Machine-learning estimates for known or invented materials (not calculations).

## Cr3Sr5O13 (#4)
ML-r²SCAN+U results
shear elastic modulus: 31.3 GPa

## SiC (11−20) (4H structure)–Ni (001) interface
ML-r²SCAN+rVV10 results
remark: this method failed a lab check
separation work: 3.63 J/m²